Surrogate-model predictions for real and hypothetical materials (not simulated directly):

ML-r2SCAN gives V5Mg4 in I4/mmm an unscreened Drude plasma energy of 2.90 eV.
ML-r2SCAN predicts that PaIr3B2 in P6/mmm has an unscreened Drude plasma energy of 4.58 eV.
ML-r2SCAN gives Sr2Ag3Sn in Pmc2_1 an unscreened Drude plasma energy of 2.80 eV.
ML-r2SCAN gives MgRuP in R3m an unscreened Drude plasma energy of 4.19 eV.
ML-r2SCAN gives IrRhZn4Ga2 in P-6m2 an unscreened Drude plasma energy of 6.03 eV.
ML-r2SCAN gives BaNi2Ti2 in Fddd an unscreened Drude plasma energy of 2.17 eV.
ML-r2SCAN+rVV10 predicts that AuCrTe2 in R-3m has an unscreened Drude plasma energy of 1.68 eV.
ML-r2SCAN predicts that Ce2BN3 in Immm has an unscreened Drude plasma energy of 1.71 eV.
ML-r2SCAN gives BaAs5Cu3 in P-1 an unscreened Drude plasma energy of 2.19 eV.
ML-r2SCAN gives ScPdCuIn in F-43m an unscreened Drude plasma energy of 5.10 eV.
ML-r2SCAN predicts that La2PdZn in P2_1/m has an unscreened Drude plasma energy of 2.98 eV.
ML-r2SCAN gives La3Si5 in Cmcm an unscreened Drude plasma energy of 2.75 eV.
ML-r2SCAN gives ScPt2Si2 in I4/mmm an unscreened Drude plasma energy of 4.96 eV.
ML-r2SCAN gives HfPt3Cu2 in P4/mmm an unscreened Drude plasma energy of 5.02 eV.
ML-r2SCAN gives Pd4RhPb in Cmmm an unscreened Drude plasma energy of 4.03 eV.
ML-r2SCAN predicts that Sr2ScTeO6 in R-3 has an unscreened Drude plasma energy of 2.44 eV.
ML-r2SCAN predicts that Al3Ga11 in Immm has an unscreened Drude plasma energy of 7.39 eV.
ML-r2SCAN predicts that Y8Pd2Ni in C2/m has an unscreened Drude plasma energy of 2.20 eV.
ML-r2SCAN gives SrMgAg2Hf4 in Amm2 an unscreened Drude plasma energy of 2.65 eV.
ML-r2SCAN predicts that Ca6Ru5Au in Immm has an unscreened Drude plasma energy of 4.45 eV.
ML-r2SCAN gives Ru5Ga4 in P6_3/mcm an unscreened Drude plasma energy of 3.27 eV.
ML-r2SCAN gives ZrTi5Ir6 in Cmmm an unscreened Drude plasma energy of 4.65 eV.
ML-r2SCAN gives V2W3Fe in C2/m an unscreened Drude plasma energy of 4.12 eV.
ML-r2SCAN predicts that ZrSn10Ir6Au in P6_3mc has an unscreened Drude plasma energy of 3.24 eV.
ML-r2SCAN predicts that Sr3Ir5 in C2/m has an unscreened Drude plasma energy of 2.84 eV.
ML-r2SCAN gives MnAl5Ga2AgPd in P4/mmm an unscreened Drude plasma energy of 5.17 eV.
ML-r2SCAN+rVV10 predicts that Co5Te16Pd2Ru in C2/m has an unscreened Drude plasma energy of 2.62 eV.
ML-r2SCAN gives Sr3Rh2Ga9 in Immm an unscreened Drude plasma energy of 3.36 eV.
ML-r2SCAN predicts that Ta2ZrAl3 in P6_3/mmc has an unscreened Drude plasma energy of 3.16 eV.
ML-r2SCAN gives HfNb3C3 in I4_132 an unscreened Drude plasma energy of 2.75 eV.
ML-r2SCAN gives RhCu2Pd in I-4m2 an unscreened Drude plasma energy of 5.13 eV.
ML-r2SCAN gives Mg7Cr2ReAg2As3 in P2/m an unscreened Drude plasma energy of 2.23 eV.